* Sr-Mg-In-Cu compound Sr₁₄Mg₁₁InCu₁₄ (P3, #143): ML-DFT-r2SCAN sunlight absorbed by an opaque piece 28.8 %
* rhombohedral NaRhO₂ (101̄4)/monoclinic Ga₂O₃ (100): ML-r²SCAN+rVV10 with HSE06 band edges conduction offset (film less substrate) 1.39 eV
* MgGa₄Sb₁₆Au₃ (P2₁/c, #14): ML-DFT-r2SCAN colour CIELAB (L*) 80.2
* Ca₅Sc₂Si₃Te₉O₅ (P6₃22, #182): ML-DFT-r2SCAN highest polar longitudinal frequency 854 cm-1